Task: estimate the ML-DFT-r2SCAN result for Zr2Ga3Al3 intermetallic (space group Pmmm).
Answer: density 5.77 g/cm³

Task: estimate the ML-DFT-r2SCAN result for BaMg3Ga2 intermetallic (space group P6/mmm).
Answer: density 3.80 g/cm³

Task: estimate the ML-DFT-r2SCAN result for the sodium lithium germanide NaLiGe (space group R-3m).
Answer: density 2.73 g/cm³

Task: estimate the ML-r2SCAN+rVV10 result for AgGa2Te3AsSe2 (space group P3m1).
Answer: density 5.77 g/cm³

Task: estimate the ML-DFT-r2SCAN result for Mg3Pd2AuIn3 (space group P-62m).
Answer: density 8.10 g/cm³

Q: What does ML-DFT-HSE06 give for LaZnAuTe2 (space group Cmme)?
A: The density is 7.66 g/cm³.

Task: estimate the ML-DFT-r2SCAN result for V8Lu3Si3N7 (space group R-3m).
Answer: density 7.48 g/cm³

Q: What does ML-DFT-r2SCAN give for TiPt2Rh2 intermetallic (space group P4/nmm)?
A: The density is 14.8 g/cm³.